Estimates for ideal, clean interfaces

a film of ScS(100) on AlGaN2(010) [wurtzite (10-10)] was studied in estimated r²SCAN+rVV10 (remark: this method failed a lab check: work of separation), where its work of separation per unit area equals 1.43 J/m2.
Within estimated r²SCAN+rVV10, P-4m2 CdZnTe2(112) [zincblende (110)] on R-3 MgTiO3(01-12) is found to have a work of separation per unit area of 0.33 J/m2.